Within ML-r2SCAN+rVV10, amorphous Zn₄₁Te₃₆Si₂₃ (remark: a learned potential made the glass) is found to have an E_form of -0.18 eV per atom.
the monoclinic Hg₂ZnTe₃ (010) surface (Cc) was studied in ML-DFT-r2SCAN, where its adsorption energy of CO calculated with the r²SCAN functional equals -0.27 eV.
In0.375Ga0.625As/Zn0.375Cd0.25Mg0.375Se0.9375Te0.0625 on InP(001) was studied in ML-HSE06+SOC (remark: this method failed a lab check), where its conduction band offset E_c(Zn₀.₃₇₅Cd₀.₂₅Mg₀.₃₇₅Se₀.₉₃₇₅Te₀.₀₆₂₅) − E_c(In₀.₃₇₅Ga₀.₆₂₅As) equals 0.56 eV.
orthorhombic Ba(OCN)Br (Pnma) was studied in ML-DFT-r2SCAN, where its m_e* equals 1.00 m0.
the tetragonal FeTiTaO₆ (100) surface (P4₂nm) was studied in ML-r2SCAN+U, where its specific surface energy equals 1.06 J/m^2.
the La₃In–4H-SiC(0001) interface was studied in ML-r2SCAN with HSE06 band edges (remark: this method failed a lab check), where its electron barrier height equals 1.09 eV.
Within ML-r2SCAN+rVV10 with HSE06 band edges, a film of I-4 BPO₄(100) on Fm-3m PbTe(110) is found to have a valence band offset E_v(BPO₄) − E_v(PbTe) of -6.81 eV.
rhombohedral Mg₃SbP (R3m) was studied in ML-r2SCAN+rVV10, where its estimated band gap equals 1.15 eV.
orthorhombic dirubidium acetylide (Pnma) was studied in ML-DFT-r2SCAN, where its m_e* equals 1.14 m0.
Within ML-DFT-r2SCAN, the hexagonal Nb₄C₂AsP (11-22) surface (P-6m2) is found to have a work function Φ of 3.84 eV.
A Ni-for-Mg substitution in orthorhombic dimagnesium silicate (Pnma) was studied in ML-DFT-HSE06 (remark: further charges may be stable), where its (+/0) level relative to the valence band maximum equals 1.12 eV.
Within ML-DFT-r2SCAN, triclinic Y₉Sc₃Ta₃MoC₄ (P1) is found to have a formation energy from the elements of -0.24 eV per atom.
a film of Pnma LaGaO₃(100) on Pmn2₁ Ag₃PSe₄(110) was studied in ML-r2SCAN+rVV10 with HSE06 band edges, where its valence band offset E_v(LaGaO₃) − E_v(Ag₃PSe₄) equals -1.98 eV.
Within ML-r2SCAN+rVV10, the cubic SbTe (210) surface (Fm-3m) is found to have a work function Φ of 4.39 eV.
the rhombohedral Mn₃SF₈ (0001) surface (R-3) was studied in ML-r2SCAN+U, where its ionization energy equals 6.62 eV.
amorphous W₅₇N₄₃ was studied in ML-DFT-r2SCAN (remark: a learned potential made the glass), where its E_form equals -0.02 eV per atom.
the orthorhombic LuGa₂Te (010) surface (Cmcm) was studied in ML-DFT-r2SCAN, where its work function Φ equals 4.28 eV.
rhombohedral LaGaF₆ (R-3) was studied in ML-r2SCAN+U, where its m_e* equals 14.9 m0.
Within ML-HSE06+SOC, the interface of AlAs with AlSb on GaSb(001) (remark: this method failed a lab check) is found to have a valence band offset E_v(AlAs) − E_v(AlSb) of -0.43 eV.
the Cu₃Au(111)–WSSe monolayer (Se side down) interface was studied in ML-r2SCAN+rVV10 with HSE06 band edges (remark: this method failed a lab check), where its electron barrier height equals 0.91 eV.
the orthorhombic Ti₂MoSi₆ (151) surface (C222) was studied in ML-DFT-r2SCAN, where its work function Φ equals 4.09 eV.
Within ML-r2SCAN+rVV10, monoclinic K₃CeU₂Se₆ (C2/m) (temperature: 300 K) is found to have a lattice thermal conductivity κ_pure of isotopically pure material of 3.3 W m-1 K-1.
Within an ML model of an optimally tuned hybrid with spin-orbit coupling, Sr2CdSe3 (Cc) is found to have an estimated band gap of 3.30 eV.
Within an ML model of a dielectric-dependent hybrid+SOC, the interface of β-AlGa₀.₇₅In₀.₂₅O₃ with β-AlGa₀.₅In₀.₅O₃ on β-Al₀.₂₅Ga₁.₇₅O₃(−201) (remark: this method failed a lab check) is found to have a conduction band offset E_c(β-AlIn₀.₅Ga₀.₅O₃) − E_c(β-AlIn₀.₂₅Ga₀.₇₅O₃) of -0.36 eV.